Estimated by a model fitted to DFT

α-Al2O3, defect pair of N substituting for O and a F interstitial defect (N_O–F_i) by estimated hybrid DFT (HSE06) → pairing energy for neutral pair from neutral constituents (energy released on pairing) 1.53 eV
diamond cubic Si (Fd-3m), interstitial Mn next to interstitial Na by ML-hybrid DFT (HSE06) (remark: shallow levels aren't counted) → (+1/0) donor level above the valence band 1.06 eV
SiC (P6_3mc), migration of the P interstitial, 4H, doubly positive by estimated hybrid DFT (HSE06) → migration barrier 1.76 eV
rutile GeO2 (P42/mnm), Al on Ge's site next to I on O's site by ML-hybrid DFT (HSE06) (remark: shallow levels aren't counted) → (+1/0) donor level above the valence band 0.94 eV
α-quartz SiO2, defect pair of P substituting for Si and a H interstitial defect (P_Si–H_i) by surrogate hybrid DFT (HSE06) → pairing energy for P_Si[+1] + H_i[-1] → (P_Si-H_i)[0] (energy released on pairing) 2.45 eV
monoclinic HfO2 (P2_1/c), defect pair of C substituting for O and Li substituting for Hf (C_O–Li_Hf) by ML-predicted hybrid DFT (HSE06) (remark: shallow levels aren't counted) → (+3/+1) transition level above the valence band 2.36 eV
beta-Si3N4 (P63/m), Hf on Si's site next to interstitial Cr by ML-estimated hybrid DFT (HSE06) (remark: shallow levels aren't counted) → (+2/+1) double donor level above the valence band 1.37 eV
GaN, defect pair of Al substituting for Ga and Hf substituting for Ga (Al_Ga–Hf_Ga) by ML-hybrid DFT (HSE06) → pairing energy for Al_Ga[0] + Hf_Ga[+1] → (Al_Ga-Hf_Ga)[+1] (energy released on pairing) 0.02 eV
monoclinic ZrO2 (P21/c), Nb on Zr's site next to interstitial Fe by surrogate hybrid DFT (HSE06) → pairing energy for Nb_Zr[+1] + Fe_i[+3] → (Nb_Zr-Fe_i)[+4] (energy released on pairing) -0.44 eV
rhombohedral LaAlO3, defect pair of Ca substituting for Al and Y substituting for Al (Ca_Al–Y_Al) by estimated hybrid DFT (HSE06) (remark: shallow levels aren't counted) → (0/-1) acceptor level below the conduction band 4.76 eV
GaAs, defect pair of Ag substituting for Ga and O substituting for As (Ag_Ga–O_As) by estimated hybrid DFT (HSE06) → pairing energy for Fermi level in the middle of the gap (energy released on pairing) 1.51 eV
C (Fd-3m), defect pair of substitutional Si and a Ni interstitial defect (Si_C–Ni_i) by surrogate hybrid DFT (HSE06) → pairing energy for Fermi level at the conduction band minimum (energy released on pairing) 0.53 eV
cuprite (Cu2O), defect pair of In substituting for Cu and Zn substituting for Cu (In_Cu–Zn_Cu) by estimated hybrid DFT (HSE06) → pairing energy for Fermi level at the valence band maximum (energy released on pairing) -0.37 eV
beta-Ga2O3, defect pair of Zr substituting for Ga and a Cu interstitial defect (Zr_Ga–Cu_i) by ML-hybrid DFT (HSE06) → pairing energy for neutral pair from neutral constituents (energy released on pairing) 0.92 eV
AlN, defect pair of As substituting for N and an Al vacancy defect (As_N–v_Al) by ML-hybrid DFT (HSE06) → pairing energy for Fermi level at the conduction band minimum (energy released on pairing) 1.55 eV
cubic Y2O3 (Ia-3), defect pair of Ga substituting for Y and a H interstitial defect (Ga_Y–H_i) by estimated hybrid DFT (HSE06) (remark: shallow levels aren't counted) → (+2/+1) double donor level below the conduction band 5.24 eV
rutile (TiO2), defect pair of Zn substituting for Ti and a N interstitial defect (Zn_Ti–N_i) by ML-estimated hybrid DFT (HSE06) (remark: shallow levels aren't counted) → (-2/-3) triple acceptor level above the valence band 2.26 eV
Ge, defect pair of substitutional As and substitutional F (As_Ge–F_Ge) by estimated hybrid DFT (HSE06) (remark: shallow levels aren't counted) → (+1/0) donor level above the valence band 0.28 eV
In2O3 (Ia-3), migration of the As interstitial, bixbyite, singly negative by ML-estimated DFT (r2SCAN) → migration barrier 1.55 eV
zinc-blende GaSb (F-43m), Cl on Sb's site next to N on Sb's site by ML-estimated hybrid DFT (HSE06) → pairing energy for Cl_Sb[+2] + N_Sb[0] → (Cl_Sb-N_Sb)[+2] (energy released on pairing) 0.28 eV
CaF2 (Fm-3m), v_F-mediated N_F diffusion, fluorite-type, singly negative by ML-predicted DFT (r2SCAN) → migration barrier 1.55 eV